# Output of a DFT surrogate for known or invented materials (not first-principles results)

compound, symmetry, functional, transverse speed of sound [km s⁻¹]
Ge₃OsRh₄Y₂, P-4m2, ML-r²SCAN, 2.3
Ag₂Cu₅Pd, I4/mmm, ML-r²SCAN, 2.2
Co₇N₂Pt, Fm-3m, ML-r²SCAN, 3.1
Mn₃Mo₂O₁₈RuZn₆, I-43m, ML-r2SCAN+U, 2.9
Sr24Zn5In10N24, R-3m, ML-r2SCAN+rVV10, 2.8
Ca₂Sr₃Zn, Cmmm, ML-r²SCAN, 1.8
Ga₂₄Ni₇ScY₆Zn, P3m1, ML-r²SCAN, 2.9
Al₂Mo₂Se₇, I4₁/a, ML-r2SCAN+U, 1.9